Surrogate-model predictions

alpha-quartz SiO2 (P3221), Sc occupying one Si site paired with the B_Si substitutional defect at nearest-neighbour distance; ML-HSE06; fixed-charge binding energy for B_Si(0) + Sc_Si(-1) → B_Si–Sc_Si(-1) 0.95 eV
diamond (C), Co at an interstitial site in the first coordination shell of an extra Co atom between lattice sites; ML-estimated HSE06; binding energy of the 0 complex 1.72 eV